Calculated results with some random noise added

According to approximate HSE06, N occupying one O site with the Cu interstitial as its nearest neighbour in monoclinic HfO2 has a binding energy of the complex formed via N_O(+2) + Cu_i(+2) → N_O–Cu_i(+4) of -0.24 eV. According to approximate HSE06, Mg on Si's site next to P on Si's site in α-quartz SiO2 has a binding energy (positive if they attract) (Mg_Si(-2) + P_Si(+1) → Mg_Si–P_Si(-1)) of 2.67 eV. According to approximate HSE06, a single F atom replacing N adjacent to the As-on-N substitution in alpha-GaN has a Fermi-level-dependent binding energy at the conduction band's bottom of 0.97 eV.